{"compound": "Ca3Mg2Cu2Se6", "space_group": "Cmmm", "method": "ML-r2SCAN+SOC", "conduction band spin-splitting energy [meV]": 0.0}
{"compound": "triclinic C16H12N8S2", "space_group": "P-1, no. 2", "method": "ML-r2SCAN+SOC", "conduction band spin-splitting energy [meV]": 0.0}
{"compound": "monoclinic Au2NiSiTe2S2", "space_group": "C2, no. 5", "method": "ML-r2SCAN+SOC", "conduction band spin-splitting energy [meV]": 31.7}
{"compound": "Cs2SeO4", "space_group": "Pnma", "method": "ML-r2SCAN+SOC", "conduction band spin-splitting energy [meV]": 0.0}
{"compound": "monoclinic Tl2HfI4Cl2", "space_group": "C2/m, no. 12", "method": "ML-r2SCAN+SOC", "conduction band spin-splitting energy [meV]": 0.0}
{"compound": "hexagonal Rb4LiAc2Y3Te6S4", "space_group": "P-6m2, no. 187", "method": "ML-r2SCAN+SOC", "conduction band spin-splitting energy [meV]": 0.0}
{"compound": "orthorhombic Sr2Ti4O9F2", "space_group": "Iba2, no. 45", "method": "ML-r2SCAN+SOC", "conduction band spin-splitting energy [meV]": 0.0}
{"compound": "orthorhombic Cs4Hg2Pb2I9Cl3", "space_group": "C222_1, no. 20", "method": "ML-r2SCAN+SOC", "conduction band spin-splitting energy [meV]": 5.6}
{"compound": "ScTiSbO6", "space_group": "P21/c", "method": "ML-r2SCAN+SOC", "conduction band spin-splitting energy [meV]": 0.0}
{"compound": "cubic K3OI", "space_group": "Pm-3m, no. 221", "method": "ML-r2SCAN+SOC", "conduction band spin-splitting energy [meV]": 0.0}
{"compound": "C5H9NO6P2S", "space_group": "P-1", "method": "ML-r2SCAN+SOC", "conduction band spin-splitting energy [meV]": 0.0}
{"compound": "Tl3YV2O8", "space_group": "P-4m2", "method": "ML-r2SCAN+SOC", "conduction band spin-splitting energy [meV]": 8.3}
{"compound": "monoclinic Ga2SeS2", "space_group": "Cc, no. 9", "method": "ML-r2SCAN+SOC", "conduction band spin-splitting energy [meV]": 0.2}
{"compound": "monoclinic SrAl2Br8", "space_group": "C2/m, no. 12", "method": "ML-r2SCAN+SOC", "conduction band spin-splitting energy [meV]": 0.0}
{"compound": "C6H10PLiO9S", "space_group": "P-1", "method": "ML-r2SCAN+SOC", "conduction band spin-splitting energy [meV]": 0.0}
{"compound": "orthorhombic CaVRh2Sb2", "space_group": "Pmn2_1, no. 31", "method": "ML-r2SCAN+SOC", "conduction band spin-splitting energy [meV]": 11.3}
{"compound": "monoclinic C10H19Br2N3", "space_group": "P2_1, no. 4", "method": "ML-r2SCAN+SOC", "conduction band spin-splitting energy [meV]": 0.1}
{"compound": "RbAgBeBr4", "space_group": "P21/m", "method": "ML-r2SCAN+SOC", "conduction band spin-splitting energy [meV]": 0.0}
{"compound": "ZnGaAsTe", "space_group": "R3m", "method": "ML-r2SCAN+SOC", "conduction band spin-splitting energy [meV]": 0.2}
{"compound": "rhombohedral Sr3La6MnTe7S6", "space_group": "R-3, no. 148", "method": "ML-r2SCAN+SOC", "conduction band spin-splitting energy [meV]": 0.0}
{"compound": "orthorhombic Cs2CoH", "space_group": "Cmcm, no. 63", "method": "ML-r2SCAN+SOC", "conduction band spin-splitting energy [meV]": 0.0}
{"compound": "rhombohedral NaKSn2O3", "space_group": "R-3m, no. 166", "method": "ML-r2SCAN+SOC", "conduction band spin-splitting energy [meV]": 0.0}
{"compound": "Cu2Al2Te3S", "space_group": "C2", "method": "ML-r2SCAN+SOC", "conduction band spin-splitting energy [meV]": 0.9}
{"compound": "CsTl2CeCl6", "space_group": "R3", "method": "ML-r2SCAN+SOC", "conduction band spin-splitting energy [meV]": 50.3}
{"compound": "cubic ordered K0.25Rb0.75I", "space_group": "Fd-3m, no. 227", "method": "ML-r2SCAN+SOC", "conduction band spin-splitting energy [meV]": 0.0}
{"compound": "monoclinic AgInGa4S8", "space_group": "C2, no. 5", "method": "ML-r2SCAN+SOC", "conduction band spin-splitting energy [meV]": 0.0}
{"compound": "K3AlTe3", "space_group": "P21/c", "method": "ML-r2SCAN+SOC", "conduction band spin-splitting energy [meV]": 0.0}
{"compound": "monoclinic ScPSe4", "space_group": "P2_1/c, no. 14", "method": "ML-r2SCAN+SOC", "conduction band spin-splitting energy [meV]": 0.0}
{"compound": "hexagonal Rb2MnH9", "space_group": "P-62m, no. 189", "method": "ML-r2SCAN+SOC", "conduction band spin-splitting energy [meV]": 0.0}
{"compound": "trigonal Ca2PbSe3", "space_group": "P-3m1, no. 164", "method": "ML-r2SCAN+SOC", "conduction band spin-splitting energy [meV]": 0.0}
{"compound": "triclinic CsHg(HF2)F4", "space_group": "P-1, no. 2", "method": "ML-r2SCAN+SOC", "conduction band spin-splitting energy [meV]": 0.0}
{"compound": "tetragonal KCe2(PO4)3", "space_group": "P4_2/mcm, no. 132", "method": "ML-r2SCAN+SOC", "conduction band spin-splitting energy [meV]": 0.0}